{"compound": "GaAs", "space_group": "F4̄3m", "system": "Ga-site Be", "method": "an ML model of the study of a defect (r²SCAN, against HSE06's band edges)", "remark": "further charges may be stable", "defect's formation energy in mid-gap, under the growth that favours it [eV]": -0.14}
{"compound": "ordered Hf₀.₅Ti₀.₅C₂O₆", "space_group": "P4mm", "system": "C antisite on the Ti site, in the growth that favours it most", "method": "ML-r²SCAN with HSE06 band edges", "remark": "further charges may be stable", "formation energy with Fermi level in mid gap [eV]": 1.85}
{"compound": "ordered AgIn₀.₅Ga₀.₅S₂", "space_group": "I4̄", "system": "S-site As, in the growth that favours it most", "method": "ML-r²SCAN with HSE06 band edges", "remark": "further charges may be stable", "formation energy with Fermi level in mid gap [eV]": 1.15}
{"compound": "GaAlO₃", "space_group": "R32", "system": "Ga-site Fe, in the growth that favours it most", "method": "ML-r²SCAN with HSE06 band edges", "remark": "further charges may be stable", "formation energy with Fermi level in mid gap [eV]": 0.30}
{"compound": "ordered CuAlTe₀.₅S₁.₅", "space_group": "C2", "system": "S-site N, in the growth that favours it most", "method": "ML-r²SCAN with HSE06 band edges", "remark": "further charges may be stable", "formation energy with Fermi level in mid gap [eV]": 1.73}
{"compound": "Bi₃Ga₅O₁₂", "space_group": "Ia3̄d", "system": "interstitial B", "method": "an ML model of the study of a defect (r²SCAN, against HSE06's band edges)", "remark": "further charges may be stable", "defect's formation energy in mid-gap, under the growth that favours it [eV]": 3.56}
{"compound": "TiTaVO₇", "space_group": "P2₁3", "system": "vanadium antisite on the Ti site, in the growth that favours it most", "method": "ML-r²SCAN with HSE06 band edges", "remark": "further charges may be stable", "formation energy with Fermi level in mid gap [eV]": -0.35}
{"compound": "ordered Mg₀.₂₅Cd₀.₂₅Hg₀.₅Se", "space_group": "I4̄2m", "system": "Hg-site Li, in the growth that favours it most", "method": "ML-r²SCAN+rVV10 with HSE06 band edges", "remark": "further charges may be stable", "formation energy with Fermi level in mid gap [eV]": 0.38}
{"compound": "Y₂O₃", "space_group": "Ia3̄", "system": "O-site F, in the growth that favours it most", "method": "ML-r²SCAN with HSE06 band edges", "remark": "further charges may be stable", "formation energy with Fermi level in mid gap [eV]": -1.51}
{"compound": "NaLi₄TaRuO₇", "space_group": "Cmm2", "system": "Li monovacancy, in the growth that favours it most", "method": "ML-r²SCAN with HSE06 band edges", "remark": "further charges may be stable", "formation energy with Fermi level in mid gap [eV]": 0.15}
{"compound": "LiSm₂YTe₅", "space_group": "Fddd", "system": "interstitial H", "method": "an ML model of the study of a defect (r²SCAN, against HSE06's band edges)", "remark": "further charges may be stable", "defect's formation energy in mid-gap, under the growth that favours it [eV]": 1.52}
{"compound": "HgAl4P4Se", "space_group": "R3m", "system": "C on Se's site, in the growth that favours it most", "method": "ML-r²SCAN+rVV10 with HSE06 band edges", "remark": "further charges may be stable", "formation energy with Fermi level in mid gap [eV]": 3.36}
{"compound": "CaCdSe₂", "space_group": "P3m1", "system": "Cd antisite on the Ca site, in the growth that favours it most", "method": "ML-r²SCAN+rVV10 with HSE06 band edges", "remark": "further charges may be stable", "formation energy with Fermi level in mid gap [eV]": -0.01}
{"compound": "ZnBePN₃", "space_group": "Pna2₁", "system": "interstitial Al", "method": "an ML model of the study of a defect (r²SCAN, against HSE06's band edges)", "remark": "further charges may be stable", "defect's formation energy in mid-gap, under the growth that favours it [eV]": 7.53}
{"compound": "HgCd₂S₃", "space_group": "Cc", "system": "S-site Cl", "method": "an ML model of the study of a defect (r²SCAN+rVV10, against HSE06's band edges)", "remark": "further charges may be stable", "defect's formation energy in mid-gap, under the growth that favours it [eV]": 0.02}
{"compound": "NbFeAs", "space_group": "F4̄3m", "system": "As monovacancy, in the growth that favours it most", "method": "ML-r²SCAN with HSE06 band edges", "remark": "further charges may be stable", "formation energy with Fermi level in mid gap [eV]": 4.71}
{"compound": "ZnIn₂SnO₆", "space_group": "Ibca", "system": "Zn-site Mn", "method": "an ML model of the study of a defect (r²SCAN, against HSE06's band edges)", "remark": "further charges may be stable", "defect's formation energy in mid-gap, under the growth that favours it [eV]": -1.47}
{"compound": "TlSrBiTeO₆", "space_group": "F4̄3m", "system": "Bi monovacancy, in the growth that favours it most", "method": "ML-r²SCAN with HSE06 band edges", "remark": "further charges may be stable", "formation energy with Fermi level in mid gap [eV]": 0.31}
{"compound": "Be23Ag2Hg2Te8S18", "space_group": "R3m", "system": "interstitial Cu, in the growth that favours it most", "method": "ML-r²SCAN+rVV10 with HSE06 band edges", "remark": "further charges may be stable", "formation energy with Fermi level in mid gap [eV]": 1.59}
{"compound": "BAs", "space_group": "P6₃mc", "system": "interstitial H", "method": "an ML model of the study of a defect (r²SCAN, against HSE06's band edges)", "remark": "further charges may be stable", "defect's formation energy in mid-gap, under the growth that favours it [eV]": 2.79}
{"compound": "Sc₂O₃", "space_group": "R3̄c", "system": "interstitial Ni", "method": "an ML model of the study of a defect (r²SCAN, against HSE06's band edges)", "remark": "further charges may be stable", "defect's formation energy in mid-gap, under the growth that favours it [eV]": 2.08}
{"compound": "Sr₃FeSi₇P₈", "space_group": "Pnma", "system": "Sr-site Li, in the growth that favours it most", "method": "ML-r²SCAN with HSE06 band edges", "remark": "further charges may be stable", "formation energy with Fermi level in mid gap [eV]": 0.77}
{"compound": "CdInPSe", "space_group": "R3m", "system": "Tb on Cd's site, in the growth that favours it most", "method": "ML-r²SCAN+rVV10 with HSE06 band edges", "remark": "further charges may be stable", "formation energy with Fermi level in mid gap [eV]": 1.02}
{"compound": "Sr₃Au₃Ta₄", "space_group": "I4̄3d", "system": "Ta monovacancy, in the growth that favours it most", "method": "ML-r²SCAN with HSE06 band edges", "remark": "further charges may be stable", "formation energy with Fermi level in mid gap [eV]": 1.68}